Approximate values: calculated results with some random noise added.

Result for B on Mg's site next to Ga on Mg's site in MgO (Fm-3m) (remark: B_Mg–Ga_Mg(-2) has rearranged away from the named sites; B_Mg–Ga_Mg(-3) has rearranged away from the named sites; the host may rearrange around B_Mg–Ga_Mg(-3); some electrons of B_Mg–Ga_Mg(-3) may be the host's own), approximate r2SCAN level, (-2/-3) triple acceptor level above the valence band: about 6.0 eV.
Approximate r2SCAN+rVV10 with HSE06 band edges puts the ΔEv (TeO₂ relative to GaSe) for GaSe on TeO2 (remark: this method failed a lab check: barrier for holes) at 0.41 eV.
[approximate r2SCAN] The minimum energy found with respect to the nearest pair for charge +4 and defect–defect distance 4.5 Å for nitrogen-site fluorine adjacent to nitrogen-site fluorine in α-GaN is about -0.5 eV.
The value we adopt for the approximate r2SCAN band offset shift (Ge − Si) of Pb in place of Ge or Si at the interface of Ge on Si(001) (0.84×10¹⁴ per cm²) is about 0.0 eV.
In approximate r2SCAN, the (+8/+6) transition level above the valence band associated with C on O's site next to C on O's site in monoclinic HfO2 (P21/c) (remark: C_O–C_O(+8) may not be converged; C_O–C_O(+6) may not be converged; the host may rearrange around C_O–C_O(+8); a level of C_O–C_O may be missing) is about 0.1 eV.
The approximate r2SCAN+rVV10 with HSE06 band edges value of the p-type Schottky barrier for P4/mmm TiAl(001) on P6222 CrSi2(10-10) (remark: this method failed a lab check: a barrier's change between two metals on one substrate) is 0.6 eV.
The approximate r2SCAN free energy of solute segregation to grain boundaries for a solid solution of yttrium in ruthenium at a temperature of 700 K is about -1.0 eV.
Based on approximate HSE06, the binding energy Eb (neutral defects, positive if bound) for aluminum-site hafnium adjacent to aluminum-site calcium in corundum (Al₂O₃) is estimated at 6.60 eV.
Next is Sb for Si in plane 4 (site 1, with 1 Ge and 3 Si as neighbours) at a contact of amorphous Ti0.50(Si,Ge)0.50 on Si0.5Ge0.5, sample 21, where approximate r2SCAN (VASP, relaxed, force limit: 0.015, k points: 4, spin orbit: False) puts the ΔE_seg (bulk reference) at -0.30 eV.
With exchange and correlation described by approximate r2SCAN, the 3D migration energy Em (upper bound) for cobalt interstitial migration in orthorhombic YF₃ (#62, charge state +3) (remark: At the highest saddle the closed shell isn't the lowest electronic state; If the spin changes on the way, to 4 unpaired electrons, the barrier in r2SCAN could be as low as 2.11 eV; If the spin changes on the way, to 4 unpaired electrons, the barrier in HSE06 could be as low as 1.87 eV; If the spin changes on the way, to 2 unpaired electrons, the barrier in r2SCAN in the smaller cell could be as low as 2.62 eV) is about 3.4 eV.
Modelling B on Mg's site next to Sc on Mg's site in MgO (Fm-3m) with approximate HSE06, one finds that the binding energy Eb (neutral defects, positive if bound) is 1.35 eV.
Within the approximate r2SCAN+rVV10 with HSE06 band edges approximation, the ΔEc (GeTe relative to BeO) for GeTe(11-20) (R3m) grown on BeO(11-20) (P6₃mc) takes the value about -5.2 eV.
According to approximate HSE06, the binding energy Eb (EF at the VBM, positive if bound) for N on O's site next to Zn on Cu's site in Cu2O (Pn-3m) equals about 0.46 eV.
Applied to Bi_As at the In₀.₂₅Ga₀.₇₅As/GaAs(001) interface (sheet concentration of 1.56×10¹⁴ atoms/cm²), approximate r2SCAN gives the partitioning energy (bulk In₀.₂₅Ga₀.₇₅As minus bulk GaAs) as 0.0 eV.
For a system consisting of arsenic-site silicon adjacent to arsenic-site carbon in zinc blende GaAs, the approximate HSE06 binding energy Eb (neutral defects, positive if bound) is about -0.86 eV.
